# Values estimated by a neural network (not first-principles results)

| crystal | symmetry | system | theory | remark | result |
|---|---|---|---|---|---|
| Cs₂BaTiSe₅ | Fmmm, #69 | (015) face | ML-RPBE | - | E_ads(C) from RPBE 4.32 eV |
| interface of In₀.₂₅Al₀.₇₅N with In₀.₃₁₂₅Al₀.₃₇₅Ga₀.₃₁₂₅N on a (0001) In₀.₀₆₂₅Ga₀.₉₃₇₅N substrate | - | - | ML-HSE06 + spin-orbit coupling | this method failed a lab check | conduction band offset (In₀.₃₁₂₅Al₀.₃₇₅Ga₀.₃₁₂₅N relative to In₀.₂₅Al₀.₇₅N) -0.53 eV |
| Ti15MnC8 | R3m | - | ML-r2SCAN meta-GGA | - | estimated band gap 0.00 eV |
| amorphous Ni54Nb46 oxide | - | - | ML-r2SCAN with HSE06's shift | a learned potential made the glass; this method failed a lab check | estimated optical gap E_opt from Tauc extrapolation 4.06 eV |